Ca4YScSn2Ir2 (C2/c) was studied in ML-r²SCAN, where its opaque-surface solar absorptance α_sol equals 51.4 %.
Within ML-r²SCAN, Ti8MnV4Ge6 (No. 194) is found to have an opaque-surface solar absorptance α_sol of 43.9 %.
Hf4LiAs (P4/mcc) was studied in ML-r²SCAN, where its opaque-surface solar absorptance α_sol equals 44.6 %.
Pt6Zn5Ta (Immm) was studied in ML-r²SCAN, where its opaque-surface solar absorptance α_sol equals 40.1 %.
Within ML-r²SCAN, BaCaYAl2Rh3 (P2) is found to have an opaque-surface solar absorptance α_sol of 45.0 %.
NiIrPt (No. 44) was studied in ML-r²SCAN, where its opaque-surface solar absorptance α_sol equals 22.6 %.
SrAg2Sn2 (No. 139) was studied in ML-r²SCAN, where its opaque-surface solar absorptance α_sol equals 43.2 %.
PdAg2Zn5 (No. 139) was studied in ML-r²SCAN, where its opaque-surface solar absorptance α_sol equals 20.8 %.
SrAlAu10 (Pmmm) was studied in ML-r²SCAN, where its opaque-surface solar absorptance α_sol equals 31.5 %.
YInAg4Sn2Se8 (No. 123) was studied in ML-r2SCAN+rVV10, where its opaque-surface solar absorptance α_sol equals 61.2 %.
Within ML-r²SCAN, AuPt2As (No. 63) is found to have an opaque-surface solar absorptance α_sol of 41.1 %.
Ho3Cu2Ge (No. 123) was studied in ML-r²SCAN, where its opaque-surface solar absorptance α_sol equals 44.9 %.
Rh3In2Si2 (No. 12) was studied in ML-r²SCAN, where its opaque-surface solar absorptance α_sol equals 46.1 %.
Within ML-r²SCAN, Y2PdB2 (No. 65) is found to have an opaque-surface solar absorptance α_sol of 43.9 %.
Within ML-r²SCAN, Ir5GaAl4 (P4/mmm) is found to have an opaque-surface solar absorptance α_sol of 48.5 %.
Within ML-r²SCAN, Sr4InSn (P4/mmm) is found to have an opaque-surface solar absorptance α_sol of 56.1 %.
Fe2CrAu (P4/mmm) was studied in ML-r²SCAN, where its opaque-surface solar absorptance α_sol equals 36.9 %.
Within ML-r²SCAN, Y3Hf2Al10Ga3Ni9 (P-3m1) is found to have an opaque-surface solar absorptance α_sol of 42.2 %.
Within ML-r²SCAN, YZn3In (No. 107) is found to have an opaque-surface solar absorptance α_sol of 39.3 %.
Zr2Al3Ni14Pd7 (Immm) was studied in ML-r²SCAN, where its opaque-surface solar absorptance α_sol equals 35.0 %.
Ca2La2Cu2IrPt (No. 8) was studied in ML-r²SCAN, where its opaque-surface solar absorptance α_sol equals 46.0 %.
Mg2TiMn5 (No. 139) was studied in ML-r²SCAN, where its opaque-surface solar absorptance α_sol equals 41.8 %.
Within ML-r²SCAN, YMgAl (No. 63) is found to have an opaque-surface solar absorptance α_sol of 38.8 %.
SrCa2Ge3Sb6 (No. 59) was studied in ML-r²SCAN, where its opaque-surface solar absorptance α_sol equals 50.3 %.
Mg3Pt2Sn3 (No. 63) was studied in ML-r²SCAN, where its opaque-surface solar absorptance α_sol equals 37.2 %.
Within ML-r²SCAN, La6RuAu2 (No. 14) is found to have an opaque-surface solar absorptance α_sol of 38.5 %.
Within ML-r²SCAN, YZrSc (No. 189) is found to have an opaque-surface solar absorptance α_sol of 41.6 %.
Y3Ge3Si (C2/m) was studied in ML-r²SCAN, where its opaque-surface solar absorptance α_sol equals 47.4 %.
Ti4CuInN2 (No. 187) was studied in ML-r²SCAN, where its opaque-surface solar absorptance α_sol equals 44.3 %.
Hf3Mg2Ga2Ag2 (P4/mmm) was studied in ML-r²SCAN, where its opaque-surface solar absorptance α_sol equals 41.1 %.
Within ML-r²SCAN, SrCaCuGaSi2 (No. 69) is found to have an opaque-surface solar absorptance α_sol of 56.3 %.
CoSi4 (No. 139) was studied in ML-r²SCAN, where its opaque-surface solar absorptance α_sol equals 43.5 %.